Machine-learning estimates, not calculations

* P63/mmc Ti(10-11) on I41/a SrZnF4(112): surrogate r2SCAN+rVV10 (remark: this method failed a lab check: work of separation) work of separation (WoS) 2.2 J/m²
* cubic Sr3SnO(110)/orthorhombic ScAlO3(001) interface: surrogate r2SCAN+rVV10 (remark: this method failed a lab check: work of separation) work of separation (WoS) 1 J/m²
* Pm-3m Ti3AlC(110) on P6422 TaSi2(0001): surrogate r2SCAN+rVV10 work of separation (WoS) 4.6 J/m²
* P4/mmm TiAl(001) on P-3m1 Ag2F(01-11): surrogate r2SCAN+rVV10 work of separation (WoS) 3.7 J/m²
* P4/mmm TaRu(101) on Cmcm TaB(111): surrogate r2SCAN+rVV10 work of separation (WoS) 5.2 J/m²
* CuAu(101)/LiGaO2(100) (β-NaFeO2 type) interface: surrogate r2SCAN+rVV10 (remark: this method failed a lab check: a work of adhesion's change between two substrates) interfacial cleavage energy 1.4 J/m²
* Pm-3m HoTl(110) on Cmcm ScSi(010): surrogate r2SCAN+rVV10 work of separation (WoS) 1.9 J/m²
* Pm-3m YbIn(100) on Fm-3m NaCl(100): surrogate r2SCAN+rVV10 (remark: this method failed a lab check: work of separation) work of separation (WoS) 0.6 J/m²
* hexagonal close-packed Lu(10-10)/tetragonal Fe2B(001) interface: surrogate r2SCAN+rVV10 work of separation (WoS) 4.1 J/m²
* cubic V3Ge(111)/hexagonal K3P(10-10) interface: surrogate r2SCAN+rVV10 (remark: this method failed a lab check: work of separation) work of separation (WoS) 1 J/m²
* D03 Fe3Si(111)/cubic RhSi(111) interface: surrogate r2SCAN+rVV10 work of separation (WoS) 4.8 J/m²
* cubic NiMnSb(111)/cubic ZnSe(111)A interface: surrogate r2SCAN+rVV10 (remark: this method failed a lab check: work of separation) work of separation (WoS) 1.8 J/m²
* tetragonal Nb5Se4(100)/tetragonal Ta2Se(001) interface: surrogate r2SCAN+rVV10 work of separation (WoS) 0.3 J/m²
* face-centered cubic Al(110)/hexagonal La10Si8O3(10-10) interface: surrogate r2SCAN+rVV10 work of separation (WoS) 1.7 J/m²
* body-centered cubic Ta(110)/tetragonal Ca4As2O(001) interface: surrogate r2SCAN+rVV10 (remark: this method failed a lab check: work of separation) work of separation (WoS) 1.4 J/m²
* MgCu2-type HfMo2(111)/orthorhombic AlGaN2(010) [wurtzite (10-10)] interface: surrogate r2SCAN+rVV10 (remark: this method failed a lab check: work of separation) work of separation (WoS) 3.4 J/m²
* cubic Ir3Ge7(110)/hexagonal Sr(0001) interface: surrogate r2SCAN+rVV10 work of separation (WoS) 2.3 J/m²
* Pm-3m VIr3(111) on P63/mmc Mg(10-10): surrogate r2SCAN+rVV10 work of separation (WoS) 3.2 J/m²
* hexagonal InN(0001)A/trigonal ZrS2(0001) interface: surrogate r2SCAN+rVV10 work of separation (WoS) 1.3 J/m²
* cubic MgAu(100)/cubic LiCl(100) interface: surrogate r2SCAN+rVV10 (remark: this method failed a lab check: work of separation) work of separation (WoS) 0.4 J/m²
* tetragonal Fe2B(101)/tetragonal HfH2(112) interface: surrogate r2SCAN+rVV10 work of separation (WoS) 3.7 J/m²
* hexagonal Ta2AlC(0001)/trigonal SnS2(0001) interface: surrogate r2SCAN+rVV10 (remark: this method failed a lab check: work of separation) work of separation (WoS) 4.1 J/m²
* sulvanite-type Cu3TaTe4(100)/stannite-type Cu2CdGeTe4(001) interface: surrogate r2SCAN+rVV10 work of separation (WoS) 0.8 J/m²
* cubic RbF(100)/sulvanite-type Cu3VSe4(100) interface: surrogate r2SCAN+rVV10 work of separation (WoS) 0.6 J/m²